Estimates, from a fitted model

# ML-estimated T_m [K]; ML-estimated modulus of rigidity [GPa]; ML-estimated heat conductivity [W/(cm K)]; ML-estimated bulk modulus [GPa]; ML-estimated enthalpy of formation [eV per atom]
CeTl₃Cl₆ 810, 9.0, 0.00450, 22, -1.74
Cs₃CeI₆ 915, 5.2, 0.00481, 11, -1.77
Ce₅Mn₂Ni₈ 1122, 29.1, 0.0389, 90, -0.37
Ag2As3 842, 21.8, 0.0079, 62, 0.03
Br₄Os [P2₁/c] 498, 7.1, 0.0134, 13, -0.32
La₂Ge 1712, 26.2, 0.0345, 50, -0.72
Pt₂CoSb 1424, 59, 0.177, 200, -0.34
bromine monofluoride 250, 6.0, 0.0132, 10, -0.58